Wherever a method is named below, the value is a machine-learned estimate of what it would give, not a calculation or measurement. Some random noise has been added.

At the surrogate DFT-HSE06 level, the binding energy (positive if they attract) (between neutral defects) for a vacancy of S next to interstitial Zr in 2H-MoS2 (P63/mmc) is 2.3 eV.
Estimated binding energy (positive if they attract) (between neutral defects) for a Nb interstitial complexed with a S interstitial in zincblende BAs (surrogate DFT-HSE06): 1.3 eV.
Our surrogate DFT-r2SCAN estimate of the dopant segregation energy (best interface site relative to the semiconductor interior, negative if the interface is preferred) for germanium on the Si sublattice at the interface of Si (001) with an overlayer of TaS₂ (relaxed from COD 9007815) (remark: an idealized interface) is 0.2 eV.
In surrogate DFT-HSE06, the binding energy of the complex (positive if bound) for neutral pair from neutral constituents associated with a P atom occupying an Al lattice site paired with a vacant O site in rhombohedral lanthanum aluminium oxide is 0.4 eV.
The table lists the surrogate DFT-HSE06 binding energy (positive if they attract) (between neutral defects) for a pair made of B in an interstitial position and a substitutional Sn dopant in Ge (germanium) as 0.4 eV.
In the case of the B3V complex in diamond cubic silicon with the W_i defect attached (remark: all defects neutral), the interstitial-to-cluster binding energy from surrogate DFT-HSE06 is 4.28 eV.
Q: What is the surrogate DFT-r2SCAN relaxed separation work (lower of the values for leaving the impurity on the film or on the substrate) for the Zn (0001)/W-terminated WC (0001) stack with 2.0e14 boron atoms per square centimetre between the layers (remark: not checked against measurements)? A: 2.9 J/m2.
Here the interfacial work of separation for the Co (0001)/TiC (110) interface after the addition of boron at 1/3 monolayer coverage (remark: not checked against measurements) is given by surrogate DFT-r2SCAN as 4.93 J/m2.
With surrogate DFT-r2SCAN, the relaxed work of adhesion for N-terminated Ta₂N (112̄1) covered first with hydrogen at 0.38 monolayer coverage and then with Mo (110) (remark: not checked against measurements) is 2.50 J/m2.
At the surrogate DFT-HSE06 level, the complex binding energy (neutral pair from neutral constituents, positive means attraction) for Au on Sn's site next to Ni on Sn's site in rutile SnO2 (P42/mnm) is 1.0 eV.
The surrogate DFT-HSE06 functional places the binding energy (positive if they attract) (between neutral defects) for a calcium–nickel defect pair (Ca$_{Ge}$–Ni$_{Ge}$) in zinc-blende SiGe (F-43m, an ordered alloy) at about 0.9 eV.
Estimated E_b for neutral defects (positive if bound) for Ru at the B position neighboring a B-site vacancy in c-boron nitride (surrogate DFT-HSE06): 2.9 eV.
